# A fitted model's guesses for known or invented materials (not first-principles results)

[an ML model of a dielectric-dependent hybrid with spin–orbit coupling] KNbO3/BaSnxGe1−xO3 (x = 0.5) interface, coherently strained to (001)-oriented BaHf0.75Sn0.25O3 (remark: this method failed a lab check): CBO (BaSn0.5Ge0.5O3 relative to KNbO3) = -1.21 eV
[an ML model of a dielectric-dependent hybrid with spin–orbit coupling] PbSnO3/AgTaO3 on GdScO3(001) (remark: this method failed a lab check): CBO (AgTaO3 relative to PbSnO3) = 0.16 eV
[an ML model of a dielectric-dependent hybrid with spin–orbit coupling] SrZr0.25Ti0.75O3/YAl0.5Lu0.5O3 on BaTiO3(001) (remark: this method failed a lab check): CBO (YAl0.5Lu0.5O3 relative to SrZr0.25Ti0.75O3) = 3.20 eV
[an ML model of a dielectric-dependent hybrid with spin–orbit coupling] β-(AlxGa1−x)2O3 (x = 0.375)/β-(AlxIn1−x)2O3 (x = 0.75) interface, coherently strained to (010)-oriented β-AlIn0.25Ga0.75O3 (remark: this method failed a lab check): CBO (β-Al1.5In0.5O3 relative to β-Al0.75Ga1.25O3) = 0.00 eV
[an ML model of a dielectric-dependent hybrid with spin–orbit coupling] Ba0.5Ca0.5HfO3/LaScO3 on KTa0.25Sb0.75O3(001) (remark: this method failed a lab check): CBO (LaScO3 relative to Ba0.5Ca0.5HfO3) = 0.77 eV
[an ML model of a dielectric-dependent hybrid with spin–orbit coupling] K0.5Na0.5NbO3/CaTi0.75Ge0.25O3 on SrTiO3(001) (remark: this method failed a lab check): CBO (CaTi0.75Ge0.25O3 relative to K0.5Na0.5NbO3) = 0.87 eV
[an ML model of a dielectric-dependent hybrid with spin–orbit coupling] SrZrO3/NaNbxSb1−xO3 (x = 0.75) interface, coherently strained to (001)-oriented SrTiO3 (remark: this method failed a lab check): CBO (NaNb0.75Sb0.25O3 relative to SrZrO3) = -2.08 eV
[an ML model of a dielectric-dependent hybrid with spin–orbit coupling] β-AlGaO3/β-In0.25Ga1.75O3 on β-Al0.25In0.5Ga1.25O3(010) (remark: this method failed a lab check): CBO (β-In0.25Ga1.75O3 relative to β-AlGaO3) = -1.14 eV
[an ML model of a dielectric-dependent hybrid with spin–orbit coupling] LaInO3/KxAg1−xNbO3 (x = 0.5) interface, coherently strained to (001)-oriented Ba0.5Pb0.5TiO3 (remark: this method failed a lab check): CBO (K0.5Ag0.5NbO3 relative to LaInO3) = -2.13 eV
[an ML model of a dielectric-dependent hybrid with spin–orbit coupling] LaGaO3/Ba0.5Sr0.5Hf0.75Ti0.25O3 interface, coherently strained to (001)-oriented Sr0.5Pb0.5SnO3 (remark: this method failed a lab check): CBO (Ba0.5Sr0.5Hf0.75Ti0.25O3 relative to LaGaO3) = -0.90 eV
[an ML model of a dielectric-dependent hybrid with spin–orbit coupling] LaxBi1−xScO3 (x = 0.5)/Ba0.5Ca0.5Sn0.25Ge0.75O3 interface, coherently strained to (001)-oriented PrScO3 (remark: this method failed a lab check): CBO (Ba0.5Ca0.5Sn0.25Ge0.75O3 relative to La0.5Bi0.5ScO3) = -2.42 eV
[an ML model of a dielectric-dependent hybrid with spin–orbit coupling] BaxSr1−xTiO3 (x = 0.5)/YScO3 interface, coherently strained to (001)-oriented KTa0.75Nb0.25O3 (remark: this method failed a lab check): CBO (YScO3 relative to Ba0.5Sr0.5TiO3) = 3.05 eV
[an ML model of a dielectric-dependent hybrid with spin–orbit coupling] β-AlInxGa1−xO3 (x = 0.5)/β-(AlxIn1−x)2O3 (x = 0.75) interface, coherently strained to (−201)-oriented β-Al0.25Ga1.75O3 (remark: this method failed a lab check): CBO (β-Al1.5In0.5O3 relative to β-AlIn0.5Ga0.5O3) = 0.72 eV
[an ML model of a dielectric-dependent hybrid with spin–orbit coupling] BaHfxTi1−xO3 (x = 0.25)/KNbO3 interface, coherently strained to (001)-oriented SrHfO3 (remark: this method failed a lab check): CBO (KNbO3 relative to BaHf0.25Ti0.75O3) = -0.47 eV
[an ML model of a dielectric-dependent hybrid with spin–orbit coupling] β-(AlxGa1−x)2O3 (x = 0.125)/β-(InxGa1−x)2O3 (x = 0.25) interface, coherently strained to (−201)-oriented β-AlGaO3 (remark: this method failed a lab check): CBO (β-In0.5Ga1.5O3 relative to β-Al0.25Ga1.75O3) = -0.48 eV
[an ML model of a dielectric-dependent hybrid with spin–orbit coupling] AgNbO3/PbZrO3 interface, coherently strained to (001)-oriented BaTi0.5Ge0.5O3 (remark: this method failed a lab check): CBO (PbZrO3 relative to AgNbO3) = 1.11 eV
[an ML model of a dielectric-dependent hybrid with spin–orbit coupling] BaxPb1−xTiO3 (x = 0.5)/AgTaO3 interface, coherently strained to (001)-oriented BiSc0.25Lu0.75O3 (remark: this method failed a lab check): CBO (AgTaO3 relative to Ba0.5Pb0.5TiO3) = 0.41 eV
[an ML model of a dielectric-dependent hybrid with spin–orbit coupling] β-Al0.75In0.5Ga0.75O3/β-Al1.25In0.5Ga0.25O3 interface, coherently strained to (−201)-oriented β-In0.25Ga1.75O3 (remark: this method failed a lab check): CBO (β-Al1.25In0.5Ga0.25O3 relative to β-Al0.75In0.5Ga0.75O3) = 0.41 eV
[an ML model of a dielectric-dependent hybrid with spin–orbit coupling] BaSnxGe1−xO3 (x = 0.5)/LaScO3 interface, coherently strained to (001)-oriented LaScO3 (remark: this method failed a lab check): CBO (LaScO3 relative to BaSn0.5Ge0.5O3) = 3.95 eV
[an ML model of a dielectric-dependent hybrid with spin–orbit coupling] KNbO3/PbHfxTi1−xO3 (x = 0.5) interface, coherently strained to (001)-oriented SrHfO3 (remark: this method failed a lab check): CBO (PbHf0.5Ti0.5O3 relative to KNbO3) = 1.05 eV
[an ML model of a dielectric-dependent hybrid with spin–orbit coupling] β-(InxGa1−x)2O3 (x = 0.125)/β-(AlxGa1−x)2O3 (x = 0.75) interface, coherently strained to (010)-oriented β-Ga2O3 (remark: this method failed a lab check): CBO (β-Al1.5Ga0.5O3 relative to β-In0.25Ga1.75O3) = 1.69 eV
[an ML model of a dielectric-dependent hybrid with spin–orbit coupling] β-Al0.25In0.5Ga1.25O3/β-Al1.5In0.25Ga0.25O3 on β-Ga2O3(001) (remark: this method failed a lab check): CBO (β-Al1.5In0.25Ga0.25O3 relative to β-Al0.25In0.5Ga1.25O3) = 1.06 eV
[an ML model of a dielectric-dependent hybrid with spin–orbit coupling] β-AlxIn1−xGaO3 (x = 0.75)/β-(AlxGa1−x)2O3 (x = 0.375) interface, coherently strained to (−201)-oriented β-Al1.25In0.5Ga0.25O3 (remark: this method failed a lab check): CBO (β-Al0.75Ga1.25O3 relative to β-Al0.75In0.25GaO3) = 0.02 eV
[an ML model of a dielectric-dependent hybrid with spin–orbit coupling] PbTiO3/NaNbO3 on NdScO3(001) (remark: this method failed a lab check): CBO (NaNbO3 relative to PbTiO3) = -0.20 eV